Predictions of a model fitted to DFT (not calculations):

| formula | symmetry | theory | long-wavelength refractive index |
|---|---|---|---|
| Ra₂YTaO₆ | C2/m | ML-r2SCAN shifted to the HSE06 gap | 2.02 |